None of the values below was calculated or measured; each is a machine-learned estimate of what the named method would yield. Some random noise has been added.

Density functional theory with ML-HSE06 puts the binding energy (drop in energy from two distant neutral defects to one neutral pair) for GaAs with F at an interstitial site sitting right next to the Zn-on-Ga substitution at about 0.1 eV.
The table lists the ML-r2SCAN segregation energy (energy change on moving the dopant from inside the semiconductor to its most stable interface site) for an interstitial Au atom placed at the Nb3Ge-on-Si(001) interface (remark: an idealized interface) as -3.47 eV.
If ML-r2SCAN+rVV10 is used for a film of Au(001) on Si-ended CoSi(111) (FeSi structure) with 3.8 B atoms per square nanometre at the interface (remark: this method has passed no lab check, and failed one on pairs that react), the resulting relaxed separation work is about 3.01 J/m².
[ML-r2SCAN] The interface segregation energy (referenced to the dopant inside the semiconductor, negative if the best interface site attracts it) for an extra H atom between lattice sites at the buried interface of Ta3Sn-covered Si(110) (remark: an idealized interface) is -0.77 eV.
If ML-r2SCAN is used for one W atom in an interstitial position at the interface between Yb (fcc) and Si(001) (remark: an idealized interface), the resulting best-site segregation energy (interface minus semiconductor interior) is about -0.9 eV.
In the ML-r2SCAN description of a substitutional P atom at the Si(111) face beneath a layer of RhSn (relaxed from COD 1538742) (remark: an idealized interface), the segregation energy per atom (most stable interface position minus a position inside the semiconductor) is -0.8 eV.
The value we adopt for the ML-HSE06 interstitial detachment energy (cost of moving the added interstitial far from the cluster, all species neutral) of Zr at an interstitial site added to a single Ga4V defect in germanium is 2.33 eV.
For the interfacial segregation energy for an interstitial Cu atom where Mo3Ga meets Si(111) (remark: an idealized interface), the ML-r2SCAN value is -1.8 eV.
Density functional theory with ML-HSE06 puts the neutral binding energy (referenced to the two isolated neutral defects, positive if pairing is favoured) for a pair of adjacent defects in rhombohedral LaAlO3 comprising the O vacancy and a single Sc atom replacing La at 0.0 eV.
